Rough figures, taken from calculations and perturbed at random.

The approximate r²SCAN+rVV10 with HSE06 band edges value of the Φ_Bp for Fm-3m Au(110) on Ia-3 Sc2O3(110) (remark: this method failed a lab check: a barrier's change between two metals on one substrate) is 3.0 eV.
When an O(Se)-Ta(W) pair in 2H-tungsten diselenide (P6₃/mmc, #194) is treated with approximate HSE06 hybrid DFT, the E_b for neutral defects (positive if bound) is 0.14 eV.
If you need the E_b for neutral defects (positive if bound) for a vacancy of O next to interstitial H in tetragonal SrTiO3 (I4/mcm) (remark: sensitive to the host's soft mode; the perfect host can distort, which the reference lacks; the atom fills the vacancy), approximate HSE06 hybrid DFT gives about 1.84 eV.
What does approximate r2SCAN meta-GGA give for the E_b (solute–vacancy, positive = attractive) of vacancy-assisted diffusion of substitutional vanadium on ruthenium sites in ruthenium (Ru) (P6₃/mmc, #194, hcp)? -0.01 eV.
